Estimates, from a fitted model

# ML-estimated a-axis length [Å]; ML-estimated shear modulus [GPa]; ML-estimated polycrystalline bulk modulus [GPa]; ML-estimated Young's modulus [GPa]
K2Si3GeO9 (P63/m) | 6.9, 54, 91, 133
S2Pt3Sb2 (I213) | 8.5, 16, 87, 44.6
Cr0.28V0.72B2 (P6/mmm) | 3.35, 230, 251, 550
CrNi0.15Pd2.85 (P4/nmm) | 3.99, 64, 170, 178
SrGa2As2 (P63/mmc) | 4.15, 40, 61, 95
LiMn2 (Fd-3m) | 5.96, 39, 68, 93
NiSb6Te2 (P-62m) | 6.29, 22, 48.6, 60
Eu4CdPt (F-43m) | 11.3, 15, 31.8, 38.8
Sr2CuSO6 (I4/m) | 5.63, 39, 92, 104
NbAg3O4 (P-43m) | 6.23, 14, 85, 37.3
Tc3Se7Br7 (P31c) | 10.0, 10, 17.3, 25.9
CsLi2 (P63/mmc) | 7.0, 2.5, 5.1, 6.0
vacancy-ordered double perovskite K2PdBr6 | 10.1, 6.8, 16.1, 17.6
YNi4.13Ga0.87 (P6/mmm) | 4.98, 62, 144, 170
SmCoSF (P4/nmm) | 3.81, 55, 106, 138
ErTiLi (P-62m) | 5.98, 21, 43.2, 52
CaSn2Rh2 (I4/mmm) | 4.39, 39, 98, 105
TiAgNi3 (I4/mmm) | 4.37, 68, 162, 188
Al0.516Ba8Cu5.06Ge32.76Si7.46Sn0.084 (Pm-3n) | 11.2, 33, 66, 84
Rb5CuSeO2 (P4/mmm) | 5.73, 10, 23.8, 26.0
Ni21B6Bi2 (Fm-3m) | 10.5, 72, 198, 193
EuGa3Pb2O8 (Pn-3m) | 9.2, 33, 77, 85
Pt3In2Se2 (R-3m) | 5.81, 33, 98, 92
HoNi4As2 (P42/mnm) | 7.5, 63, 151, 170
Rb2AgGaF6 (Fm-3m) | 7.8, 21, 52, 55
RuSi0.7Ge0.3 (P213) | 5.14, 90, 199, 254
Cd0.31Mg0.69O (Fm-3m) | 3.82, 90, 151, 215
SnPtSe (F-43m) | 6.23, 55, 137, 144
Cu2HgSnO4 (I-42m) | 5.07, 27, 113, 71
Bi0.1PdPb1.9 (I4/mcm) | 7.6, 21, 73, 59
Er0.8La0.2AgSn (P63mc) | 4.95, 43, 72, 105
CuRh2 (Fd-3m) | 3.58, 90, 210, 239